Machine-learning estimates

ML-r²SCAN gives paired As-on-Pd and Pd-on-As antisites in palladium arsenide (PdAs2) in Pa-3 (charge: 0) an energy to exchange two nearby atoms of 2.65 eV.

ML-r²SCAN predicts that Ca and Ga on each other's sites in CaGa2O4 in Pna21 (charge: 0) has an energy to exchange two nearby atoms of 2.26 eV.

ML-r²SCAN predicts that paired Ni-on-Ru and Ru-on-Ni antisites in strontium nickel ruthenium selenide (Sr3NiRu2Se9) in P-3m1 (charge: 0) has an energy to exchange two nearby atoms of 0.29 eV.

ML-r²SCAN+rVV10 predicts that paired Bi-on-Se and Se-on-Bi antisites in bismuth selenide (Bi2Se3) in R-3m (charge: 0) has an energy to exchange two nearby atoms of 2.18 eV.

ML-r²SCAN+U gives paired Rb-on-Hf and Hf-on-Rb antisites in rubidium potassium hafnium oxide (RbKHfO3) in R-3 (charge: 0) an energy to exchange two nearby atoms of 3.02 eV.

ML-r²SCAN predicts that paired Ag-on-Zn and Zn-on-Ag antisites in silver zinc tin sulfide (Ag2ZnSnS4) in P-42m (charge: 0) has an energy to exchange two nearby atoms of 0.14 eV.

ML-r²SCAN gives paired Ti-on-Sn and Sn-on-Ti antisites in rubidium tin titanium oxide (Rb2SnTi3O9) in P63/m (charge: 0) an energy to exchange two nearby atoms of 0.21 eV.

ML-r²SCAN predicts that Ga and Pt on each other's sites in ScPtGa2 in Cmcm (charge: 0) has an energy to exchange two nearby atoms of 1.23 eV.

ML-r²SCAN gives paired Ge-on-Co and Co-on-Ge antisites in FCo4Ge12 in Im-3 (charge: 0) an energy to exchange two nearby atoms of 2.37 eV.

ML-r²SCAN+rVV10 predicts that paired Cu-on-Si and Si-on-Cu antisites in CuY3SiSe7 in P63 (charge: 0) has an energy to exchange two nearby atoms of 2.66 eV.

ML-r²SCAN gives paired Co-on-Si and Si-on-Co antisites in Co5Si5Pd3Pt2 in C2/m (charge: 0) an energy to exchange two nearby atoms of 1.10 eV.

ML-r²SCAN gives paired Sc-on-Te and Te-on-Sc antisites in Ni2Ti2Sc9Te6P5 in Pmma (charge: 0) an energy to exchange two nearby atoms of 4.46 eV.

ML-r²SCAN gives paired Au-on-Cu and Cu-on-Au antisites in intermetallic VCu5Au6 in Immm (charge: 0) an energy to exchange two nearby atoms of 0.01 eV.

ML-r²SCAN+U predicts that paired Ti-on-Sc and Sc-on-Ti antisites in scandium titanium oxide (Sc2TiO5) in C2/m (charge: 0) has an energy to exchange two nearby atoms of 0.46 eV.

ML-r²SCAN+U gives paired Ca-on-Te and Te-on-Ca antisites in CaTeC2O6 in R-3 (charge: 0) an energy to exchange two nearby atoms of 0.71 eV.

ML-r²SCAN+U predicts that paired Cr-on-S and S-on-Cr antisites in CrYSO6 in P-31c (charge: 0) has an energy to exchange two nearby atoms of 1.79 eV.